Estimates, from a fitted model

For each compound: ML-estimated characteristic Debye temperature [K]; ML-estimated Hill shear modulus [GPa]; ML-estimated atomic volume [Å³ per atom]; ML-estimated thermal conductivity [W/mK]; ML-estimated formation enthalpy [eV/atom]
PtSi₂ | 361, 70, 15.51, 30, -0.44
Er₂MnSi₃ | 378, 72, 17.89, 2.8, -0.72
Au₇NiSi₁₆ (Fm3̄m) | 296, 38.2, 16.95, 22, -0.02
Ce₀.₀₁Sc₁.₉₉Mo₃O₁₂ | 323, 21.6, 17.16, 3.4, -2.56
Ca₄.₉₅Ba₀.₀₅P₃O₁₂F (P6₃/m) | 550, 43.9, 12.52, 2.0, -3.36
Eu0.87La0.13FeAs2 (P21/m) | 261, 40.0, 20.8, 2.2, -0.83
BiCaNa | 214, 19.4, 31.0, 1.8, -0.80
Sm3Bi5O | 152, 22.0, 27.7, 7.8, -1.26
BRuSi | 570, 133, 10.86, 31, -0.41
Ga₂HoIO₄ | 324, 39.8, 16.06, 2.9, -2.52
Co₃O₁₂RbV₄ (Im3̄) | 493, 61, 11.21, 2.8, -2.17
Au0.1Pd0.9Te2 | 207, 25.8, 24.2, 15, -0.29
MgPt₅Si | 283, 83, 14.97, 29, -0.66
Ca₂Ge₃Ni | 321, 39.4, 21.1, 15, -0.56
B₃Ir₇Ru₂ | 304, 123, 12.23, 13, -0.21
CsO₂Pb₂ | 137, 12.2, 25.6, 1.1, -1.23